Calculated results with some random noise added

An oxygen self-interstitial (O_i) in bixbyite In2O3 [Ia-3] was studied in approximate hybrid DFT (HSE06), where its charge-state transition level (0/2-) under the CBM equals 0.5 eV.
The nitrogen-vacancy pair (N_O–V_O) in α-Al2O3 was studied in approximate hybrid DFT (HSE06), where its acceptor ionization energy (0/-) equals 4.75 eV.
The indium-lithium pair (In_Hf–Li_i) in m-HfO2 was studied in approximate hybrid DFT (HSE06) (remark: some electrons of In_Hf–Li_i(-2) may be the host's own; some electrons of Li_i(-1) may be the host's own), where its pairing energy for (In_Hf–Li_i)^{2-} from In_Hf^{-} + Li_i^{-} (energy released on pairing) equals 0 eV.
Within approximate hybrid DFT (HSE06), the calcium-lanthanum pair (Ca_Zr–La_Zr) in monoclinic ZrO2 [P21/c] (remark: the host may rearrange around Ca_Zr–La_Zr(0); the host may rearrange around Ca_Zr–La_Zr(-1)) is found to have an acceptor ionization energy (0/-) of 0.48 eV.
The phosphorus-vacancy pair (P_Si–V_Si) in zircon-type HfSiO4 was studied in approximate hybrid DFT (HSE06) (remark: P_Si–v_Si can rearrange into a lower defect; v_Si can rearrange into a lower defect), where its pairing energy for (P_Si–V_Si)^{0} from P_Si^{+} + V_Si^{-} (energy released on pairing) equals 0.75 eV.
Within approximate hybrid DFT (HSE06), the boron-vacancy pair (B_Ge–V_Si) in zincblende SiGe (ordered alloy phase) is found to have a pairing energy for p-type limit, EF = Ev (energy released on pairing) of 0.54 eV.
Within approximate hybrid DFT (HSE06), the carbon-zirconium pair (C_O–Zr_Ga) in beta-Ga2O3 (remark: C_O–Zr_Ga(+4) has rearranged away from the named sites; C_O–Zr_Ga(+4) may not be converged) is found to have a pairing energy for (C_O–Zr_Ga)^{4+} from C_O^{3+} + Zr_Ga^{+} (energy released on pairing) of -0.92 eV.
Within approximate hybrid DFT (HSE06), silicon-vacancy-assisted migration of silicon-site sulfur in SiC [P63mc] (4H, q = -2) is found to have a 2D migration barrier in the (0 0 1) plane of 4.23 eV.
The fluorine-nitrogen pair (F_O–N_O) in rhombohedral LaAlO3 was studied in approximate hybrid DFT (HSE06) (remark: the host may rearrange around F_O–N_O(+2)), where its charge-state transition level (2+/+) referenced to the VBM equals 1.52 eV.
The magnesium-hydrogen pair (Mg_C–H_i) in cubic diamond (C) was studied in approximate hybrid DFT (HSE06), where its pairing energy for neutral pair from neutral constituents (energy released on pairing) equals 3.43 eV.
The gallium-vacancy pair (Ga_As–V_As) in zincblende GaAs [F-43m] was studied in approximate hybrid DFT (HSE06) (remark: Ga_As–v_As(-3) can rearrange into a lower defect; Ga_As–v_As can rearrange into a lower defect; v_As can rearrange into a lower defect), where its pairing energy for (Ga_As–V_As)^{3-} from Ga_As^{2-} + V_As^{-} (energy released on pairing) equals -0.06 eV.
Within approximate DFT (r2SCAN), Ta migration by the interstitial mechanism in GaSb [F-43m] (zinc-blende, charge +1, unpaired electrons: 2) (remark: The search reached its limit of time before it had tried every likely hop, so a lower path is likelier than usual) is found to have a 3D migration energy barrier Em of 1.82 eV.
Within approximate DFT (r2SCAN), Ru migration by the interstitial mechanism in BN [F-43m] (zinc-blende, charge +1, unpaired electrons: 1) is found to have a 3D migration energy barrier Em of 2.84 eV.
Within approximate hybrid DFT (HSE06), the fluorine-silicon pair (F_O–Si_Hf) in HfZrO4 [Pc] (ordered alloy phase) (remark: some electrons of Si_Hf(-2) may be the host's own) is found to have a pairing energy for (F_O–Si_Hf)^{-} from F_O^{+} + Si_Hf^{2-} (energy released on pairing) of 0.71 eV.
The aluminum-hafnium pair (Al_La–Hf_La) in hexagonal La2O3 [P-3m1] was studied in approximate hybrid DFT (HSE06), where its pairing energy for (Al_La–Hf_La)^{+} from Al_La^{0} + Hf_La^{+} (energy released on pairing) equals 0.37 eV.
Within approximate hybrid DFT (HSE06), the aluminum-fluorine pair (Al_Si–F_i) in diamond cubic Si [Fd-3m] is found to have a pairing energy for (Al_Si–F_i)^{0} from Al_Si^{-} + F_i^{+} (energy released on pairing) of 1.08 eV.
Ge on Al's site next to Mg on Al's site in wurtzite AlN [P63mc] was studied in approximate hybrid DFT (HSE06), where its charge-state transition level (+/0) referenced to the VBM equals 0.79 eV.
Within approximate DFT (r2SCAN), titanium-vacancy-assisted migration of titanium-site gold in TiC [Fm-3m] (rock-salt) (remark: The search reached its limit of time before it had tried every likely hop, so a lower path is likelier than usual; The C atoms round a vacancy of Ti can bond to each other in many ways, of which a search meets only some) is found to have a 3D migration energy barrier Em of 6.83 eV.
Within approximate hybrid DFT (HSE06), the nitrogen-nitrogen pair (N_O–N_O) in B1 MgO is found to have a pairing energy for (N_O–N_O)^{2+} from N_O^{+} + N_O^{+} (energy released on pairing) of 2.65 eV.
Within approximate hybrid DFT (HSE06), the carbon-sodium pair (C_O–Na_i) in alpha-quartz SiO2 (remark: C_O–Na_i(+3) may not be converged; C_O–Na_i(+2) may not be converged; the host may rearrange around C_O–Na_i(+3)) is found to have a charge-state transition level (3+/2+) referenced to the VBM of 0.55 eV.
Within approximate hybrid DFT (HSE06), the lanthanum-lanthanum pair (La_Ca–La_Ca) in fluorite CaF2 is found to have a pairing energy for neutral pair from neutral constituents (energy released on pairing) of 0.77 eV.
The boron-carbon pair (B_Ga–C_Ga) in hexagonal GaN was studied in approximate hybrid DFT (HSE06), where its pairing energy for (B_Ga–C_Ga)^{+} from B_Ga^{0} + C_Ga^{+} (energy released on pairing) equals 0.8 eV.
Ga on Zn's site next to Ga on Zn's site in wurtzite ZnO [P63mc] was studied in approximate hybrid DFT (HSE06), where its pairing energy for neutral pair from neutral constituents (energy released on pairing) equals -0.96 eV.
The boron-carbon pair (B_Si–C_N) in sinoite (Si2N2O) was studied in approximate hybrid DFT (HSE06) (remark: B_Si–C_N can rearrange into a lower defect), where its pairing energy for (B_Si–C_N)^{0} from B_Si^{0} + C_N^{0} (energy released on pairing) equals 0.05 eV.